Estimated by a model fitted to DFT

HfO2 in P21/c, N in interstitial configuration in the +3 charge state, monoclinic; ML-r2SCAN; migration barrier 1.88 eV
wurtzite AlN in P63mc, N_i interstitial beside Mo substituting for Al; ML-estimated HSE06; pair binding energy (Mo_Al(+1) + N_i(-1) → Mo_Al–N_i(0)) 2.3 eV